A fitted model's guesses for materials that may not exist.

compound	functional	remark	E_c(second layer) - E_c(first layer) [eV]
GaAs0.6875Sb0.3125/In0.125Al0.75Ga0.125As on InAs(001)	ML-HSE06 + SOC	this method failed a lab check	0.54
Zn0.125Mg0.875S0.6875Se0.3125/MgS1−xSex (x = 0.0625) heterojunction on ZnSe(001)	ML-HSE06 + SOC	this method failed a lab check	0.14
GaAs/AlSb on In0.875Ga0.125As0.1875P0.8125(110)	ML-HSE06 + SOC	this method failed a lab check	0.57
Hg0.6875Mg0.3125Se/Zn0.375Cd0.625Te on ZnTe(001)	ML-HSE06 + SOC	this method failed a lab check	1.34
MgxZn1−xO (x = 0.1875)/CdxZn1−xO (x = 0.1875) heterojunction on Mg0.375Zn0.625O(0001)	ML-HSE06 + SOC	this method failed a lab check	-0.71
MgS/ZnS1−xTex (x = 0.3125) heterojunction on GaAs(110)	ML-HSE06 + SOC	this method failed a lab check	-0.60
AlxGa1−xSb (x = 0.25)/In0.375Al0.625As0.5Sb0.5 heterojunction on In0.6875Al0.3125Sb(110)	ML-HSE06 + SOC	this method failed a lab check	-0.08
GaAs/In0.5Al0.375Ga0.125As0.9375P0.0625 heterojunction on GaAs(110)	ML-HSE06 + SOC	this method failed a lab check	0.00
GaAs1−xPx (x = 0.5)/InxGa1−xSb (x = 0.125) heterojunction on GaAs(001)	ML-HSE06 + SOC	this method failed a lab check	-0.16
AlxGa1−xP (x = 0.3125)/AlAs1−xPx (x = 0.125) heterojunction on AlAs0.75P0.25(001)	ML-HSE06 + SOC	this method failed a lab check	0.06
InxAl1−xP (x = 0.6875)/HgxCd1−xS (x = 0.3125) heterojunction on Zn0.875Cd0.125Te(001)	ML-HSE06 + SOC	this method failed a lab check	-0.78
MgS0.25Se0.625Te0.125/InAs1−xPx (x = 0.1875) heterojunction on InAs0.8125P0.1875(110)	ML-HSE06 + SOC	this method failed a lab check	-1.12
InxAl1−xAs (x = 0.0625)/Zn0.875Mg0.125S0.375Se0.625 heterojunction on GaAs(001)	ML-HSE06 + SOC	this method failed a lab check	-0.12
Al0.5625Ga0.4375As/In0.1875Ga0.8125P on GaAs(001)	ML-HSE06 + SOC	this method failed a lab check	-0.14
In0.0625Al0.9375As0.6875Sb0.3125/MgS1−xSex (x = 0.8125) heterojunction on GaSb(110)	ML-HSE06 + SOC	this method failed a lab check	-0.07
AlAs1−xPx (x = 0.4375)/Si heterojunction on Si0.5Ge0.5(001)	ML-HSE06 + SOC	this method failed a lab check	-0.34
Al0.6875Ga0.3125P0.8125Sb0.1875/Si1−xGex (x = 0.875) heterojunction on Cd0.625Mg0.375S(110)	ML-HSE06 + SOC	this method failed a lab check	-0.22
GaAs1−xSbx (x = 0.5)/InxGa1−xP (x = 0.3125) heterojunction on InP(001)	ML-HSE06 + SOC	this method failed a lab check	0.05
Al0.375Ga0.625As/Cd0.25Mg0.75S0.3125Se0.6875 on GaAs(001)	ML-HSE06 + SOC	this method failed a lab check	-0.31
Al0.1875Ga0.8125N/In0.0625Al0.9375N on ZnO(0001)	ML-HSE06 + SOC	this method failed a lab check	0.78
In0.4375Ga0.5625As0.625P0.375/In0.1875Al0.8125As0.125Sb0.875 on InP(001)	ML-HSE06 + SOC	this method failed a lab check	0.66
Si/Al0.1875Ga0.8125As0.875P0.125 heterojunction on Ge(001)	ML-HSE06 + SOC	this method failed a lab check	0.82
In0.625Ga0.375As0.6875P0.3125/In0.8125Ga0.1875P on GaAs(001)	ML-HSE06 + SOC	this method failed a lab check	0.23
In0.9375Al0.0625As0.9375Sb0.0625/AlSb on Si(110)	ML-HSE06 + SOC	this method failed a lab check	0.35